Approximate values from a learned model for possibly hypothetical materials (not first-principles results):

Compound, Space group, Case, Functional, Remark, Result
Be₄NaP₃(010) slab, Cmcm, -, ML-r2SCAN, -, ionisation energy 3.7 eV
MnThTe3, Cmcm, -, ML-r2SCAN+rVV10, without LO-TO splitting, ω_max(Γ) 195 cm⁻¹
SnSr₃O, Pm3̄m, "O diffusing interstitially, path: the easiest", ML-r2SCAN+rVV10 on a learned potential's paths, -, activation barrier for hopping 0.5 eV
Sc(0001) on LiAlO2(100) (γ-LiAlO2 structure), -, -, ML-r2SCAN+rVV10, this method failed a lab check, interface separation energy 1.2 J/m²
amorphous SiO₂/HfO₂ gate stack with 3.6×10¹⁴ cations/cm² in its 50% Ac–50% Ce oxide dipole layer, -, -, ML-r2SCAN, a learned potential made the glass; this method failed a lab check; the HfO2 is largely crystalline, threshold voltage shift ΔVth -0.54 V
Al₂InAsAu₁₂, C2, -, ML-r2SCAN, -, plasma frequency ωp 4.7 eV
Ru₆HfCaB₄, Pmmm, -, ML-r2SCAN, -, bulk modulus K 239 GPa
VN (100)/ML ZrS₂, -, -, ML-r2SCAN+rVV10 with HSE06 band edges, this method failed a lab check, φBn 0.3 eV